Na7O2BrCl2 (space group I4/mmm) | ML-r2SCAN+SOC | VB spin splitting 0.00 meV